# Approximate values from a learned model for real and hypothetical materials (not simulated directly)

ML-DFT-HSE06 gives Fe on Al's site in CuMg2AlSe4 [I-42m] (remark: further charges may be stable) a (−/0) thermodynamic transition level above the valence band edge of 1.15 eV.
ML-DFT-r2SCAN gives LaRhO3 [P3] a m_h* of 3.6 m_0.
ML-DFT-r2SCAN predicts that the (0001) surface of CaCr2Se4 [R-3m] has a VBM depth below vacuum of 5.98 eV.
ML-DFT-r2SCAN gives the (111) surface of Cs2TiOF4 [Cmcm] (from the bulk band edges) a VBM depth below vacuum of 6.26 eV.